Values estimated by a neural network for materials that may not exist (not first-principles results).

When the gadolinium thulium vanadium oxide Gd3Tm3V2O14 (space group Pnma) (for T = 300 K) is calculated with ML-r2SCAN meta-GGA, the monoisotopic lattice thermal conductivity is 2.3 W m⁻¹ K⁻¹.

We ran ML-r2SCAN meta-GGA on the magnesium mercury sulfide Mg3HgS4 (space group Pmn21) (for T = 300 K) and found that its monoisotopic lattice thermal conductivity is 4 W m⁻¹ K⁻¹.

We ran ML-r2SCAN+rVV10 on Al2Ag2TeSe2S (space group P-1) (for T = 300 K) and found that its monoisotopic lattice thermal conductivity is 0.5 W m⁻¹ K⁻¹.

When AgAsS2 (space group P21) is calculated with ML-r2SCAN meta-GGA, the average lattice thermal conductivity κL at 300 K without isotope scattering (Boltzmann transport equation, r2SCAN) is 0.7 W m⁻¹ K⁻¹.

We ran ML-r2SCAN meta-GGA on Zn5SeS4 (space group P3m1) (for T = 300 K) and found that its monoisotopic lattice thermal conductivity is 20 W m⁻¹ K⁻¹.

When BaCdSbF (space group P-1) (temperature: 300) is calculated with ML-r2SCAN meta-GGA, the average lattice thermal conductivity κL at 300 K without isotope scattering (Boltzmann transport equation, r2SCAN) is 1.5 W m⁻¹ K⁻¹.

When the thorium tin oxide ThSnO4 (space group I41/a) (for T = 300 K) is calculated with ML-r2SCAN meta-GGA, the monoisotopic lattice thermal conductivity is 6 W m⁻¹ K⁻¹.

When the bismuth thallium telluride BiTlTe2 (space group R3m) (for T = 300 K) is calculated with ML-r2SCAN+rVV10, the monoisotopic lattice thermal conductivity is 0.8 W m⁻¹ K⁻¹.